amorphous Sn45In31Ga24 oxide | ML-r²SCAN (remark: a learned potential made the glass) | static dielectric constant 14.6
Ge–B–O glass (24.3 at.% Ge, 10.9 at.% B and 64.9 at.% O) | ML-r²SCAN (remark: a learned potential made the glass) | static dielectric constant 5.01